Machine-learning estimates, not calculations

copper(111) on top of vanadium nitride (001) by ML-r²SCAN+rVV10 (remark: this method has passed no lab check, and failed one on pairs that react) -> ideal work of separation 1.83 J/m²
cubic boron arsenide (111)A/hexagonal InGaO<sub>3</sub>(0001) interface by ML-r²SCAN+rVV10 -> ideal work of separation 2.28 J/m²
cubic cobalt monosilicide (110)/P-AuBr(001) interface by ML-r²SCAN+rVV10 (remark: this method failed a lab check: work of separation) -> ideal work of separation 0.37 J/m²
Cmc21 Si2N2O(100) on R-3m Sb2Te2Se(0001) by ML-r²SCAN+rVV10 -> ideal work of separation 0.73 J/m²
Fm-3m Al(100) on I4/mmm ZrH2(101) by ML-r²SCAN+rVV10 -> ideal work of separation 2.12 J/m²
rutile iridium oxide (110)/monoclinic magnesium metavanadate (001) interface by ML-r²SCAN+rVV10 (remark: this method failed a lab check: work of separation) -> ideal work of separation 1.58 J/m²
hexagonal tungsten diboride (0001)/orthorhombic thallium fluoride (100) interface by ML-r²SCAN+rVV10 (remark: this method failed a lab check: work of separation) -> ideal work of separation 0.87 J/m²
hexagonal titanium monoselenide (10-10)/orthorhombic Na<sub>2</sub>PtO<sub>2</sub>(010) interface by ML-r²SCAN+rVV10 (remark: this method failed a lab check: work of separation) -> ideal work of separation 0.75 J/m²
rhombohedral trinickel diselenide (10-11)/cubic strontium fluoride (110) interface by ML-r²SCAN+rVV10 (remark: this method failed a lab check: work of separation) -> ideal work of separation 0.4 J/m²
orthorhombic Pt<sub>2</sub>Ge<sub>3</sub>(100)/MAX-phase Ti<sub>2</sub>AlN(0001) interface by ML-r²SCAN+rVV10 -> ideal work of separation 4.14 J/m²
Cmcm TaB(111) on Pnma Pd3B(001) by ML-r²SCAN+rVV10 -> ideal work of separation 4.13 J/m²
P-6m2 NbN(10-12) on P21/c Ag2SiS3(001) by ML-r²SCAN+rVV10 (remark: this method failed a lab check: work of separation) -> ideal work of separation 2.34 J/m²
tetragonal titanium trialuminide (001)/tetragonal MgAs<sub>4</sub>(100) interface by ML-r²SCAN+rVV10 (remark: this method failed a lab check: work of separation) -> ideal work of separation 2.23 J/m²
cubic AuZn(100)/cubic YNiBi(100) interface by ML-r²SCAN+rVV10 (remark: this method failed a lab check: work of separation) -> ideal work of separation 2.18 J/m²
P-3m1 Ag2F(10-10) on Fm-3m VN(100) by ML-r²SCAN+rVV10 -> ideal work of separation 1.87 J/m²
orthorhombic ruthenium diphosphide (101)/tetragonal barium tungstate (001) interface by ML-r²SCAN+rVV10 -> ideal work of separation 0.58 J/m²
bcc niobium(100)/orthorhombic Pt<sub>2</sub>Ge<sub>3</sub>(001) interface by ML-r²SCAN+rVV10 -> ideal work of separation 3.91 J/m²
hexagonal YGa<sub>2</sub>(0001)/orthorhombic titanium digermanide (010) interface by ML-r²SCAN+rVV10 -> ideal work of separation 2.46 J/m²
hexagonal palladium silicide (0001)/rock-salt neodymium antimonide (100) interface by ML-r²SCAN+rVV10 -> ideal work of separation 1.78 J/m²
rhombohedral PtTe(0001)/tetragonal cadmium silicon arsenide (110) interface by ML-r²SCAN+rVV10 (remark: this method failed a lab check: work of separation) -> ideal work of separation 0.33 J/m²
orthorhombic copper monotelluride (001)/tetragonal tantalum dioxide (100) interface by ML-r²SCAN+rVV10 -> ideal work of separation 0.31 J/m²
cubic ruthenium aluminide (110)/orthorhombic Ca<sub>2</sub>Ga<sub>2</sub>O<sub>5</sub>(010) interface by ML-r²SCAN+rVV10 (remark: this method failed a lab check: work of separation) -> ideal work of separation 2.17 J/m²
Fm-3m HoTe(100) on Pm-3m Cu3Au(100) by ML-r²SCAN+rVV10 -> ideal work of separation 1.96 J/m²
lead(001) on top of tin monoxide (001) by ML-r²SCAN+rVV10 (remark: this method failed a lab check: a work of adhesion's change between two substrates) -> ideal work of separation 0.32 J/m²
lanthanum(001) on top of 4H-structured silicon carbide (10−10) by ML-r²SCAN+rVV10 (remark: this method failed its lab check) -> ideal work of separation 3.25 J/m²
fcc platinum(111)/cubic scandium monosulfide (100) interface by ML-r²SCAN+rVV10 -> ideal work of separation 3.21 J/m²
marcasite-type copper diselenide (010)/bcc molybdenum(100) interface by ML-r²SCAN+rVV10 -> ideal work of separation 3.95 J/m²
tetragonal dicobalt boride (101)/tetragonal silver tetrafluoroaurate (110) interface by ML-r²SCAN+rVV10 (remark: this method failed a lab check: work of separation) -> ideal work of separation 1.77 J/m²
cubic dysprosium dihydride (111)/trigonal BaMg<sub>2</sub>Bi<sub>2</sub>(10-11) interface by ML-r²SCAN+rVV10 (remark: this method failed a lab check: work of separation) -> ideal work of separation 0.76 J/m²
I4/mcm Ta2B(101) on P63/mmc Ta2AlC(0001) by ML-r²SCAN+rVV10 -> ideal work of separation 4.96 J/m²
monoclinic titanium trisulfide (10-1)/orthorhombic La<sub>3</sub>TaO<sub>7</sub>(001) interface by ML-r²SCAN+rVV10 -> ideal work of separation 0.76 J/m²
WC-type zirconium monotelluride (10-10)/cubic ruthenium aluminide (100) interface by ML-r²SCAN+rVV10 -> ideal work of separation 2.67 J/m²